| Compound | Symmetry | Theory | Resistivity at 300 K [μΩ cm] |
|---|---|---|---|
| GdAg | Pm-3m | ML-DFT (PBEsol) | 26.3 |